A fitted model's guesses for known or invented materials (not calculations)

When Fe2W2MoO12 (#14) is calculated with ML-r2SCAN+U, the net magnetic moment is 0.000 μB per atom.
We ran ML-r²SCAN on Pd2CdH2 (#139) and found that its net magnetic moment is 0.000 μB per atom.
We ran ML-r²SCAN on francium fluoride (FrF) (#225) and found that its net magnetic moment is 0.000 μB per atom.
When In2SbSe (#123) is calculated with ML-r²SCAN, the net magnetic moment is 0.000 μB per atom.
We ran ML-r²SCAN on BaMg2ScGa (P4/mmm) and found that its net magnetic moment is 0.004 μB per atom.
We ran ML-r2SCAN+U on TiBe21Pd7W2O35 (Pmmm) and found that its net magnetic moment is 0.001 μB per atom.
When Mg3N2 (Amm2) is calculated with ML-HSEsol, the net magnetic moment is 0.000 μB per atom.
We ran ML-r²SCAN on Y2FeSb12Ru (P-31m) and found that its net magnetic moment is 0.000 μB per atom.